These calculated values have been blurred a little, so none is exact.

When zinc orthostannate (010) [spinel (110)]/zinc telluride (110) is treated with approximate r²SCAN+rVV10 with HSE06 band edges, the VBM of Zn2SnO4 relative to ZnTe is -2.57 eV.
The approximate r²SCAN+rVV10 with HSE06 band edges data give the VBM of InSe relative to ScAl3C3 for indium monoselenide (0001) [P-6m2]/ScAl3C3(0001) as about -1.19 eV.
For reference, the approximate r²SCAN+rVV10 with HSE06 band edges VBM of BAs relative to GaSe for F-43m BAs(110) on P-6m2 GaSe(0001) is about 0.18 eV.
With the approximate r²SCAN+rVV10 with HSE06 band edges functional, the VBM of Cu2ZnGeSe4 relative to AgAlS2 for copper zinc germanium selenide (103)/silver aluminum sulfide (103) works out to about 1.15 eV.
